ML-HSE gives PbIF [P4/nmm] an electronic part of the relative permittivity (εel) of 5.37.

ML-r²SCAN+U gives V_{La}[0] in lanthanum titanium trioxide [Pnma] (μ_La at the La-rich limit) an E_form of 3.80 eV.

ML-r²SCAN gives V3Pd/AlN (10-10) a γ_int of 2.27 J/m².

ML-r²SCAN with HSE06's shift predicts that Ge–Si–Te glass (31 at.% Ge, 40 at.% Si and 29 at.% Te) (remark: a learned potential made the glass; this method failed a lab check) has a predicted Tauc band gap of 0.67 eV.